- Rh(001) on WB(110) (α-MoB structure): ML-r²SCAN+rVV10 (remark: this method failed a lab check) interfacial work of separation 4.86 J m⁻²
- Zr–As–Se glass (12 at.% Zr, 7 at.% As and 81 at.% Se): ML-r²SCAN with HSE06's shift (remark: a learned potential made the glass; this method failed a lab check) predicted Tauc gap 1.47 eV
- LaBO₃ [#11], Hᵢ, in the growth that favours it most: ML-r²SCAN with HSE06 band edges (remark: further charges may be stable) ΔHf (EF = E_VBM + Eg/2) 1.36 eV
- monolayer BiOCl on Sn(100): ML-r²SCAN+rVV10 unrelaxed work of adhesion 0.27 J m⁻²
- LaAlO₃(112̄0) covered by Al(001): ML-r²SCAN+rVV10 with HSE06 band edges n-SBH 1.05 eV
- LaCuFe₁₀ [#216]: ML-DFT-r2SCAN predicted Eg 0.00 eV
- Li4YPu3S8 [R-3m]: ML-DFT-r2SCAN valence-band hole effective mass 7.0 m0
- MnCuCrF₇ [#9]: ML-r²SCAN+U shear modulus G 29.2 GPa
- In₆Ti₃TeO₁₈ [#14]: ML-DFT-r2SCAN B0 173 GPa
- amorphous Ta58Al42 oxide: ML-r²SCAN with HSE06's shift (remark: a learned potential made the glass; this method failed a lab check) predicted Tauc gap 4.86 eV
- Lu₂Ba₄O₉ [#20]: ML-r²SCAN+U valence-band hole effective mass 4.3 m0
- Ga₀.₆₁Ge₀.₃₉Ox glass: ML-r²SCAN+rVV10 (remark: a learned potential made the glass) E-modulus 90 GPa